Surrogate-model predictions

| Formula | Theory | Remark | Work of separation [J/m²] |
|---|---|---|---|
| film of P-3m1 Ag2F(10-10) on I41/amd CaCrO4(101) | estimated r²SCAN+rVV10 | this method failed a lab check: work of separation | 1.09 |
| film of P4/nmm CaHBr(001) on R-3m Bi2Te2Se(0001) | estimated r²SCAN+rVV10 | - | 0.22 |